bilayer Th3RhSe8 | ML-r2SCAN+rVV10 (remark: this method failed a lab check) | separation work: 0.348 J m-2
two-layer TlSiTe3 | ML-r2SCAN+rVV10 (remark: this method failed a lab check) | separation work: 0.307 J m-2
two-layer TaTcTe4 | ML-r2SCAN+rVV10 (remark: this method failed a lab check) | separation work: 0.346 J m-2
two-layer CdC4Na2O4(Na2O)2 | ML-r2SCAN+rVV10 (remark: this method failed a lab check) | separation work: 0.358 J m-2
two-layer LuCuP2Te6 | ML-r2SCAN+rVV10 (remark: this method failed a lab check) | separation work: 0.294 J m-2
bilayer Mg3Te4 | ML-r2SCAN+rVV10 (remark: this method failed a lab check) | separation work: 0.292 J m-2
two-layer LuBiTe3 | ML-r2SCAN+rVV10 (remark: this method failed a lab check) | separation work: 0.283 J m-2
bilayer SnTe | ML-r2SCAN+rVV10 (remark: this method failed a lab check) | separation work: 0.387 J m-2
two-layer V2SbTe2 | ML-r2SCAN+rVV10 (remark: this method failed a lab check) | separation work: 0.365 J m-2
two-layer CaI2O4 | ML-r2SCAN+rVV10 (remark: this method failed a lab check) | separation work: 0.448 J m-2
two-layer NiBr2 | ML-r2SCAN+rVV10 (remark: this method failed a lab check) | separation work: 0.220 J m-2
two-layer Nb2CdSe4 | ML-r2SCAN+rVV10 (remark: this method failed a lab check) | separation work: 0.383 J m-2
two-layer RhO3F | ML-r2SCAN+rVV10 (remark: this method failed a lab check) | separation work: 0.374 J m-2
two-layer GeP2S6 | ML-r2SCAN+rVV10 (remark: this method failed a lab check) | separation work: 0.259 J m-2
bilayer AsSe (group 194) | ML-r2SCAN+rVV10 (remark: this method failed a lab check) | separation work: 0.300 J m-2
two-layer CdSO3(H2O) | ML-r2SCAN+rVV10 (remark: this method failed a lab check) | separation work: 0.349 J m-2
two-layer BaPtF4 | ML-r2SCAN+rVV10 (remark: this method failed a lab check) | separation work: 0.348 J m-2
two-layer LiAuI4 | ML-r2SCAN+rVV10 (remark: this method failed a lab check) | separation work: 0.247 J m-2
two-layer V2PtSe6 | ML-r2SCAN+rVV10 (remark: this method failed a lab check) | separation work: 0.368 J m-2
bilayer AuBr3 | ML-r2SCAN+rVV10 (remark: this method failed a lab check) | separation work: 0.226 J m-2
two-layer Pb3As2Se6 | ML-r2SCAN+rVV10 (remark: this method failed a lab check) | separation work: 0.333 J m-2
bilayer Bi2O2Se | ML-r2SCAN+rVV10 (remark: this method failed a lab check) | separation work: 0.382 J m-2
two-layer SnHSe3 | ML-r2SCAN+rVV10 (remark: this method failed a lab check) | separation work: 0.277 J m-2
two-layer BaSnF4 | ML-r2SCAN+rVV10 (remark: this method failed a lab check) | separation work: 0.322 J m-2
two-layer Ru2AsI2 | ML-r2SCAN+rVV10 (remark: this method failed a lab check) | separation work: 0.315 J m-2
two-layer Hg3AsSe4I | ML-r2SCAN+rVV10 (remark: this method failed a lab check) | separation work: 0.314 J m-2
two-layer ZrAgSe | ML-r2SCAN+rVV10 (remark: this method failed a lab check) | separation work: 0.421 J m-2
bilayer Li2TeO3 | ML-r2SCAN+rVV10 (remark: this method failed a lab check) | separation work: 0.274 J m-2
bilayer WGeSe3 | ML-r2SCAN+rVV10 (remark: this method failed a lab check) | separation work: 0.324 J m-2
bilayer Y3Te4 | ML-r2SCAN+rVV10 (remark: this method failed a lab check) | separation work: 0.286 J m-2
two-layer Bi3S4 | ML-r2SCAN+rVV10 (remark: this method failed a lab check) | separation work: 0.317 J m-2
two-layer IrNiSe4 | ML-r2SCAN+rVV10 (remark: this method failed a lab check) | separation work: 0.622 J m-2